Rough figures, taken from calculations and perturbed at random

Formula & Symmetry & Case & Theory & Remark & Result \\
\hline
alpha-Al2O3 & R-3c & N on O's site next to interstitial Cu & approximate HSE06 & - & binding energy E$_{b}$ (N$_{O}^{1+}$ + Cu$_{i}^{2+}$ ⇌ (N$_{O}$-Cu$_{i}$)$^{3+}$, isolated defects minus complex) 0.05 eV \\
aluminum nitride & - & Ga–Y complex (Ga$_{Al}$–Y$_{Al}$) & approximate HSE06 & - & binding energy E$_{b}$ (Ga$_{Al}^{0}$ + Y$_{Al}^{0}$ ⇌ (Ga$_{Al}$-Y$_{Al}$)$^{0}$, isolated defects minus complex) 0.13 eV \\
monoclinic zirconium dioxide & No. 14 & Ga–Hf complex (Ga$_{Zr}$–Hf$_{Zr}$) & approximate HSE06 & - & binding energy E$_{b}$ (neutral pair from neutral constituents, isolated defects minus complex) -0.24 eV \\
β-gallium(III) oxide & No. 12 & Mg–vacancy complex (Mg$_{Ga}$–v$_{Ga}$) & approximate HSE06 & Mg_Ga–v_Ga(+2) can rearrange into a lower defect; the host may rearrange around Mg_Ga–v_Ga(+2); Mg_Ga–v_Ga can rearrange into a lower defect; v_Ga(+1) can rearrange into a lower defect; the host may rearrange around v_Ga(+1); v_Ga can rearrange into a lower defect & binding energy E$_{b}$ (Mg$_{Ga}^{1+}$ + v$_{Ga}^{1+}$ ⇌ (Mg$_{Ga}$-v$_{Ga}$)$^{2+}$, isolated defects minus complex) 0.61 eV \\
4H-silicon carbide & - & B–Mg complex (B$_{C}$–Mg$_{Si}$) & approximate HSE06 & B_C–Mg_Si can rearrange into a lower defect & binding energy E$_{b}$ (neutral pair from neutral constituents, isolated defects minus complex) 0.99 eV \\
monoclinic HfO2 & P21/c & Sc on Hf's site next to interstitial H & approximate HSE06 & - & donor level (0/1+) below E$_{c}$ 5.18 eV \\
HZO & No. 7 & Ga–Y complex (Ga$_{Hf}$–Y$_{Hf}$), ordered alloy phase & approximate HSE06 & the host may rearrange around Ga_Hf–Y_Hf(+1); the host may rearrange around Ga_Hf–Y_Hf(0) & donor level (0/1+) above E$_{v}$ 1.54 eV \\